{"compound": "interface of In0.0625Al0.9375P with In0.1875Ga0.8125As0.3125P0.6875, strained to Al0.1875Ga0.8125P (110)", "method": "ML-HSE06 + spin-orbit coupling", "remark": "this method failed a lab check", "VBO (In0.0625Al0.9375P relative to In0.1875Ga0.8125As0.3125P0.6875) [eV]": -0.9}
{"compound": "Li4BeBi3", "space_group": "P4/mmm", "system": "(101) surface", "method": "ML-r2SCAN+rVV10", "E_surf [J/m²]": 0.5}
{"compound": "monoclinic TiZnSi3PbN4O4", "space_group": "C2", "method": "ML-r²SCAN", "enthalpy of formation [eV/atom]": -1.8}
{"compound": "KNbO3/KTa0.5Nb0.5O3 on Ba0.5Pb0.5TiO3(001)", "method": "an ML model of a dielectric-dependent hybrid + spin-orbit coupling", "remark": "this method failed a lab check", "CBO (KTa0.5Nb0.5O3 relative to KNbO3) [eV]": 0.3}
{"compound": "tetragonal Y2Rh5B2Sb", "space_group": "P4/mbm", "method": "ML-r²SCAN", "Drude plasma energy ħΩ_p [eV]": 3.4}
{"compound": "a-Ta-Nb-Ti-Zr-O (cation ratio Ta:Nb:Ti:Zr = 35:32:29:4)", "method": "ML-r2SCAN+rVV10", "remark": "a learned potential made the glass", "Young modulus [GPa]": 90}
{"compound": "triclinic CuNiS2(-211) surface", "space_group": "P-1", "method": "an ML model of the study of adsorption in HSE06 (starting from r2SCAN's structures)", "OH adsorption energy (HSE06) [eV]": 0.9}
{"compound": "cubic SrTiO3(110)/Ba4P2O(001) [I4/mmm] heterojunction", "method": "ML-r2SCAN+rVV10 with HSE06 band edges", "VBO (SrTiO3 relative to Ba4P2O) [eV]": -3.0}
{"compound": "amorphous Si53Ba27Al20 oxide", "method": "ML-r2SCAN+rVV10", "remark": "a learned potential made the glass", "Young modulus [GPa]": 60}
{"compound": "scheelite-type HfGeO4(112)/TiO2(100) [P42/mnm] heterojunction", "method": "ML-r2SCAN+rVV10 with HSE06 band edges", "VBO (HfGeO4 relative to TiO2) [eV]": -0.5}
{"compound": "orthorhombic Zn2AuPN4(110) surface", "space_group": "Pmn21", "system": "from the bulk band edges", "method": "ML-r²SCAN", "E_vac − E_VBM [eV]": 5.1}
{"compound": "orthorhombic SiGa3", "space_group": "Imma", "method": "ML-r²SCAN", "bulk modulus B [GPa]": 68}